Estimates for ideal, clean interfaces

ML-estimated r2SCAN+rVV10 run on P63/mmc Co(10-10) on P63/mmc Mg(10-10) finished: work of separation = 2.76 J m⁻²
ML-estimated r2SCAN+rVV10 run on film of P-42_1c Pd4S(100) on P6_3mc BeO(10-10) (remark: this method failed a lab check: work of separation) finished: work of separation = 0.99 J m⁻²
ML-estimated r2SCAN+rVV10 run on film of I4_1md NbAs(001) on I4_1/a SrZnF4(001) (remark: this method failed a lab check: work of separation) finished: work of separation = 1.53 J m⁻²
ML-estimated r2SCAN+rVV10 run on film of C2/m TaSb2(10-1) on P4_2/mnm MgF2(101) (remark: this method failed a lab check: work of separation) finished: work of separation = 0.3 J m⁻²
ML-estimated r2SCAN+rVV10 run on film of R-3m PtCoO2(01-12) on P-3m1 Ta2C(01-11) finished: work of separation = 3.32 J m⁻²
ML-estimated r2SCAN+rVV10 run on film of P6/mmm LaZn5(10-10) on Fm-3m InTe(100) finished: work of separation = 1.57 J m⁻²
ML-estimated r2SCAN+rVV10 run on Ir(001) coating on Sn-terminated Ti2SnC(0001) (remark: this method has passed no lab check, and failed one on pairs that react) finished: work of separation = 4.27 J m⁻²
ML-estimated r2SCAN+rVV10 run on film of R-3m PdCoO2(01-15) on P6_3mc AlN(11-20) (remark: this method failed a lab check: work of separation) finished: work of separation = 1.96 J m⁻²
ML-estimated r2SCAN+rVV10 run on film of I4/mcm TiSb2(101) on Pnnm FeAs2(010) (remark: this method failed a lab check: work of separation) finished: work of separation = 1.69 J m⁻²
ML-estimated r2SCAN+rVV10 run on film of I4_1/a BaWO4(001) on Pnma SrZrO3(101) finished: work of separation = 1.34 J m⁻²
ML-estimated r2SCAN+rVV10 run on film of P-3m1 Ba5Ta4O15(0001) on P6_3mc CdBr2(0001) finished: work of separation = 0.26 J m⁻²
ML-estimated r2SCAN+rVV10 run on film of P2_13 FeSi(110) on P2_1/m HfS3(001) finished: work of separation = 0.97 J m⁻²